Machine-learning estimates, not calculations

Task: estimate the estimated r2SCAN+rVV10 result for P-6m2 TaN(10-10) on Cmcm LaRh(111).
Answer: work of separation 2.13 J/m²

Q: What does estimated r2SCAN+rVV10 give for hexagonal Pt₂Si₃(10-10)/orthorhombic In₄Se₃(010) (remark: this method failed a lab check: work of separation)?
A: The work of separation is 0.62 J/m².

Q: What does estimated r2SCAN+rVV10 give for cubic TiC(100)/tetragonal Ba₂CaWO₆(110) (remark: this method failed a lab check: work of separation)?
A: The work of separation is 1.99 J/m².

Q: What does estimated r2SCAN+rVV10 give for P63/mmc Tc(10-11) on Pm-3n Mo3Si(100)?
A: The work of separation is 5.2 J/m².

Task: estimate the estimated r2SCAN+rVV10 result for tetragonal TiAl(101)/cubic Nb(110).
Answer: work of separation 3.89 J/m²

Task: estimate the estimated r2SCAN+rVV10 result for trigonal MgAl₂C₂(10-11)/orthorhombic Ag₃PS₄(100).
Answer: work of separation 1.18 J/m²

Q: What does estimated r2SCAN+rVV10 give for R3m KBrO3(11-20) on Pnma SrCaSi(001)?
A: The work of separation is 1.28 J/m².

Q: What does estimated r2SCAN+rVV10 give for P-3m1 La2O2Se(01-11) on P63mc PbI2(0001)?
A: The work of separation is 0.23 J/m².

Task: estimate the estimated r2SCAN+rVV10 result for Pnnm RuP2(010) on P41212 SiO2(101).
Answer: work of separation 1.69 J/m²

Q: What does estimated r2SCAN+rVV10 give for orthorhombic Pd₃B(001)/cubic Pr₂O₃(110) (remark: this method failed a lab check: work of separation)?
A: The work of separation is 1.61 J/m².

Task: estimate the estimated r2SCAN+rVV10 result for orthorhombic CaBr₂(100)/tetragonal Ba₂ZnN₂(101).
Answer: work of separation 0.32 J/m²

Task: estimate the estimated r2SCAN+rVV10 result for orthorhombic Nb₂B₃(111)/cubic Ca(111).
Answer: work of separation 2.28 J/m²

Q: What does estimated r2SCAN+rVV10 give for P21/m Ir4Si5(001) on Pnma PdSi(011)?
A: The work of separation is 3.23 J/m².

Task: estimate the estimated r2SCAN+rVV10 result for tetragonal TaMoN(001)/W(111) [Im-3m].
Answer: work of separation 2.72 J/m²

Task: estimate the estimated r2SCAN+rVV10 result for rhombohedral Ni₃Se₂(10-11)/tetragonal Pd₄Se(001).
Answer: work of separation 2.02 J/m²

Task: estimate the estimated r2SCAN+rVV10 result for cubic ZrW₂(111)/cubic TlCl(110) (remark: this method failed a lab check: work of separation).
Answer: work of separation 1.58 J/m²

Q: What does estimated r2SCAN+rVV10 give for tetragonal Nb₄N₅(100)/cubic LaPb₃(100)?
A: The work of separation is 1.8 J/m².

Task: estimate the estimated r2SCAN+rVV10 result for cubic La₂O₃(110)/cubic TiCoSb(110).
Answer: work of separation 1.67 J/m²

Q: What does estimated r2SCAN+rVV10 give for cubic Pr₂O₃(100)/tetragonal SrZnF₄(001)?
A: The work of separation is 1.06 J/m².

Task: estimate the estimated r2SCAN+rVV10 result for CuAu(101) on In2O3(01−12) (corundum structure) (remark: this method failed a lab check: a work of adhesion's change between two substrates).
Answer: work of separation 1.51 J/m²

Task: estimate the estimated r2SCAN+rVV10 result for orthorhombic BaPd(010)/tetragonal ScPO₄(110) (remark: this method failed a lab check: work of separation).
Answer: work of separation 0.68 J/m²

Q: What does estimated r2SCAN+rVV10 give for Fm-3m Pt(111) on Pnma LaFeO3(110) (remark: this method failed a lab check: work of separation)?
A: The work of separation is 1.41 J/m².

Task: estimate the estimated r2SCAN+rVV10 result for tetragonal CuMnAs(001)/tetragonal In(110).
Answer: work of separation 2.07 J/m²

Q: What does estimated r2SCAN+rVV10 give for hexagonal MoP(10-10)/monoclinic Ag₂SiS₃(001) (remark: this method failed a lab check: work of separation)?
A: The work of separation is 0.71 J/m².